Machine-learning estimates, not calculations

With surrogate r2SCAN+rVV10, we obtain for fcc Co (110) deposited on monoclinic Pt5Se4 (001) an interfacial work of separation of 2.2 J/m^2.
Calculations on La(001) on CoSi2(111) (fluorite structure) with surrogate r2SCAN+rVV10 (remark: this method has passed no lab check, and failed one on pairs that react) yield an interfacial work of separation of 3.3 J/m^2.
With surrogate r2SCAN+rVV10, we obtain for D022 NbGa3 (101) deposited on cubic PbSe (110) (remark: this method failed a lab check: work of separation) an interfacial work of separation of 1.2 J/m^2.
With surrogate r2SCAN+rVV10, we obtain for cubic PdCu3 (110) deposited on rhombohedral SbI3 (01-12) (remark: this method failed a lab check: work of separation) an interfacial work of separation of 1.5 J/m^2.
With surrogate r2SCAN+rVV10, we obtain for an Al3Sc (111) coating on LiAlO2 (100) (γ-LiAlO2 type) (remark: this method failed a lab check: a work of adhesion's change between two substrates) an interfacial work of separation of 0.8 J/m^2.
Calculations on trigonal Si3N4 (10-10) deposited on rock-salt NaI (110) with surrogate r2SCAN+rVV10 yield an interfacial work of separation of 1 J/m^2.
With surrogate r2SCAN+rVV10, we obtain for P42/mnm CrO2(110) on Im-3 IrAs3(110) (remark: this method failed a lab check: work of separation) an interfacial work of separation of 1.5 J/m^2.
With surrogate r2SCAN+rVV10, we obtain for cubic LaPt2 (110) deposited on hexagonal Tc (0001) an interfacial work of separation of 3.5 J/m^2.
With surrogate r2SCAN+rVV10, we obtain for cubic LuPd (110) deposited on orthorhombic LaScO3 (001) (remark: this method failed a lab check: work of separation) an interfacial work of separation of 2.3 J/m^2.
Calculations on Pm-3m HfIr3(111) on Pnma SrCaGe(001) with surrogate r2SCAN+rVV10 (remark: this method failed a lab check: work of separation) yield an interfacial work of separation of 2.4 J/m^2.
With surrogate r2SCAN+rVV10, we obtain for P63/mmc Mg(10-11) on Pmc21 AlGaN2(100) [wurtzite (11-20)] (remark: this method failed a lab check: work of separation) an interfacial work of separation of 1.8 J/m^2.
With surrogate r2SCAN+rVV10, we obtain for orthorhombic Pd3Te2 (010) deposited on zinc-blende AlSb (100) (remark: this method failed a lab check: work of separation) an interfacial work of separation of 1.7 J/m^2.